Task: estimate the ML-r2SCAN with HSE06's shift result for a-Si₂₆Mg₁₄.₆O₄₅.₂N₁₄.₃ (remark: a learned potential made the glass; this method failed a lab check).
Answer: estimated optical band gap (Tauc) 5.43 eV

Q: What does ML-r2SCAN with HSE06's shift give for a-Sc-Zr-Ta-O (cation ratio Sc:Zr:Ta = 60:23:17) (remark: a learned potential made the glass; this method failed a lab check)?
A: The estimated optical band gap (Tauc) is 5.04 eV.

Task: estimate the ML-r2SCAN with HSE06's shift result for amorphous boron-phosphorus-tellurium-selenium (38 at.% B, 31 at.% P, 14 at.% Te and 17 at.% Se) (remark: a learned potential made the glass; this method failed a lab check).
Answer: estimated optical band gap (Tauc) 1.54 eV

Task: estimate the ML-r2SCAN with HSE06's shift result for amorphous lead-arsenic-selenium (26 at.% Pb, 6 at.% As and 68 at.% Se) (remark: a learned potential made the glass; this method failed a lab check).
Answer: estimated optical band gap (Tauc) 1.20 eV

Task: estimate the ML-r2SCAN with HSE06's shift result for amorphous Ga14Ge5S81 (remark: a learned potential made the glass; this method failed a lab check).
Answer: estimated optical band gap (Tauc) 2.09 eV

Task: estimate the ML-r2SCAN with HSE06's shift result for amorphous Sn44Co34La22 oxide (remark: a learned potential made the glass; this method failed a lab check).
Answer: estimated optical band gap (Tauc) 3.38 eV

Q: What does ML-r2SCAN with HSE06's shift give for amorphous B-doped ZrO₂ (7 cation % B) (remark: a learned potential made the glass; this method failed a lab check)?
A: The estimated optical band gap (Tauc) is 5.06 eV.

Task: estimate the ML-r2SCAN with HSE06's shift result for amorphous Au75Y19Nb6 oxide (remark: a learned potential made the glass; this method failed a lab check).
Answer: estimated optical band gap (Tauc) 3.25 eV

Task: estimate the ML-r2SCAN with HSE06's shift result for amorphous lead-boron-selenium (17 at.% Pb, 21 at.% B and 62 at.% Se) (remark: a learned potential made the glass; this method failed a lab check).
Answer: estimated optical band gap (Tauc) 1.74 eV

Q: What does ML-r2SCAN with HSE06's shift give for amorphous germanium-arsenic-antimony-tellurium (28 at.% Ge, 19 at.% As, 33 at.% Sb and 20 at.% Te) (remark: a learned potential made the glass; this method failed a lab check)?
A: The estimated optical band gap (Tauc) is 0.28 eV.

Q: What does ML-r2SCAN with HSE06's shift give for amorphous Si28Ge5Se55S12 (remark: a learned potential made the glass; this method failed a lab check)?
A: The estimated optical band gap (Tauc) is 2.28 eV.

Task: estimate the ML-r2SCAN with HSE06's shift result for a-Nb₂₂.₁Zr₁₃O₃₁.₈N₃₃.₁ (remark: a learned potential made the glass; this method failed a lab check).
Answer: estimated optical band gap (Tauc) 2.88 eV